Surrogate-model predictions

I4/mmm Ca4As2O(101) deposited on P-3m1 SrMg2As2(0001) by estimated r2SCAN+rVV10 → W_sep 1.08 J m-2
Cu(111) on LiTaO3(11−20) (lithium niobate structure) by estimated r2SCAN+rVV10 (remark: this method failed a lab check: a work of adhesion's change between two substrates) → W_sep 0.88 J m-2
P-3m1 Ti2O(01-11) on P4mm BaTiO3(100) by estimated r2SCAN+rVV10 (remark: this method failed a lab check: work of separation) → W_sep 2.84 J m-2
P63/mmc Ti2GaC(10-10) on P4/mmm FePt(101) by estimated r2SCAN+rVV10 → W_sep 2.25 J m-2
Pbcn W2C(101) on Pm-3n Nb3Pt(111) by estimated r2SCAN+rVV10 → W_sep 5.47 J m-2
F-43m BP(111)B on R-3 MgPSe3(0001) by estimated r2SCAN+rVV10 → W_sep 0.72 J m-2
Al3Sc(111) on MoSi2(110) (molybdenum disilicide structure) by estimated r2SCAN+rVV10 (remark: this method has passed no lab check, and failed one on pairs that react) → W_sep 2.79 J m-2
Pmmn TaNi3(100) on R-3m Bi4Te3(10-14) by estimated r2SCAN+rVV10 (remark: this method failed a lab check: work of separation) → W_sep 2.39 J m-2
Pnma Ru4Si3(001) deposited on Pnma BaH2(100) by estimated r2SCAN+rVV10 (remark: this method failed a lab check: work of separation) → W_sep 1.91 J m-2
F-43m CdTe(110) deposited on Fm-3m AgCl(100) by estimated r2SCAN+rVV10 → W_sep 0.45 J m-2
Pm-3m SmRh(110) deposited on R3m MoS2(0001) by estimated r2SCAN+rVV10 (remark: this method failed a lab check: work of separation) → W_sep 1.31 J m-2
P63/mcm Zr5Si3(10-10) deposited on P42/mnm RuO2(100) by estimated r2SCAN+rVV10 → W_sep 5.97 J m-2
R-3m PtCoO2(01-12) deposited on P6/mmm TaB2(10-11) by estimated r2SCAN+rVV10 → W_sep 2.32 J m-2
Cmcm Hf3AlN(001) deposited on P-3m1 MgBr2(0001) by estimated r2SCAN+rVV10 (remark: this method failed a lab check: work of separation) → W_sep 0.44 J m-2
Pm-3m Ni3Si(100) deposited on Fd-3m Ge(100) by estimated r2SCAN+rVV10 (remark: this method failed a lab check: work of separation) → W_sep 3.1 J m-2
P6222 TaGe2(10-10) deposited on I-42d CuInSe2(110) by estimated r2SCAN+rVV10 (remark: this method failed a lab check: work of separation) → W_sep 1.43 J m-2